At the ML-r²SCAN+rVV10 with HSE06 band edges level, the interface between Ti(0001) and Ca-terminated orthorhombic perovskite-structured CaSnO₃(010) shows an electron injection barrier of 0.0 eV.
According to ML-r²SCAN+rVV10 with HSE06 band edges, Rh(111) on CaSnO3(001) (orthorhombic perovskite structure) has an electron injection barrier of 1.1 eV.
At the ML-r²SCAN+rVV10 with HSE06 band edges level, the interface between Ta(110) and fluorite-structured CdF₂(111) shows an electron injection barrier of 0.2 eV.
At the ML-r²SCAN+rVV10 with HSE06 band edges level, the interface between Pd(001) and orthorhombic perovskite-structured LaGaO₃(010) shows an electron injection barrier of 3.4 eV.
According to ML-r²SCAN+rVV10 with HSE06 band edges, the interface between Sn(100) and bixbyite-structured Y₂O₃(110) has an electron injection barrier of 2.1 eV.
At the ML-r²SCAN+rVV10 with HSE06 band edges level, the interface between CuZn(110) and β-YF3-structured YF₃(111) shows an electron injection barrier of 4.1 eV.
At the ML-r²SCAN+rVV10 with HSE06 band edges level, the interface between CuZn(110) and rock salt-structured CaO(001) shows an electron injection barrier of 2.9 eV.
At the ML-r²SCAN+rVV10 with HSE06 band edges level, the interface between CuPd(110) and orthorhombic perovskite-structured CaSnO₃(001) shows an electron injection barrier of 1.1 eV.
According to ML-r²SCAN+rVV10 with HSE06 band edges, CuPd(110) on LiNbO3(11−20) (lithium niobate structure) has an electron injection barrier of 1.1 eV.
According to ML-r²SCAN+rVV10 with HSE06 band edges, the interface between CoAl(110) and lithiophosphate-structured Li₃PO₄(110) has an electron injection barrier of 4.6 eV.
At the ML-r²SCAN+rVV10 with HSE06 band edges level, the interface between Ta(110) and X2 oxyorthosilicate-structured Y₂SiO₅(1̄11) shows an electron injection barrier of 2.3 eV.
According to ML-r²SCAN+rVV10 with HSE06 band edges, the interface between Mo(110) and BaO-terminated cubic perovskite-structured BaTiO₃(001) has an electron injection barrier of 0.6 eV.
According to ML-r²SCAN+rVV10 with HSE06 band edges, the interface between TiAl(101) and wurtzite-structured BeO(101̄0) has an electron injection barrier of 4.8 eV.
According to ML-r²SCAN+rVV10 with HSE06 band edges, TiAl(101) on Na2O(110) (antifluorite structure) has an electron injection barrier of 0.0 eV.
At the ML-r²SCAN+rVV10 with HSE06 band edges level, the interface between Ag(001) and Sr-terminated orthorhombic perovskite-structured SrSnO₃(010) shows an electron injection barrier of 0.9 eV.
At the ML-r²SCAN+rVV10 with HSE06 band edges level, Ni(111) on LaScO3(100) (orthorhombic perovskite structure) shows an electron injection barrier of 2.4 eV.
According to ML-r²SCAN+rVV10 with HSE06 band edges, the interface between Re(0001) and HfO₂(210) (polar orthorhombic hafnia type) has an electron injection barrier of 2.5 eV.
According to ML-r²SCAN+rVV10 with HSE06 band edges, the interface between Pt₃Sn(111) and bixbyite-structured Y₂O₃(110) has an electron injection barrier of 2.9 eV.
According to ML-r²SCAN+rVV10 with HSE06 band edges, the interface between Pb(001) and M′-fergusonite-structured YTaO₄(1̄11) has an electron injection barrier of 1.5 eV.
According to ML-r²SCAN+rVV10 with HSE06 band edges, the interface between Cr(110) and wurtzite-structured ZnO(112̄0) has an electron injection barrier of -0.3 eV.
According to ML-r²SCAN+rVV10 with HSE06 band edges, the interface between In(101) and lithium niobate-structured LiTaO₃(101̄0) has an electron injection barrier of 1.0 eV.
According to ML-r²SCAN+rVV10 with HSE06 band edges, Ag(111) on Al2SiO5(001) (andalusite structure) has an electron injection barrier of 3.6 eV.
At the ML-r²SCAN+rVV10 with HSE06 band edges level, the interface between Fe(110) and Sr-terminated orthorhombic perovskite-structured SrZrO₃(101) shows an electron injection barrier of 1.3 eV.
According to ML-r²SCAN+rVV10 with HSE06 band edges, the interface between Ce(111) and rock salt-structured MgO(001) has an electron injection barrier of 2.1 eV.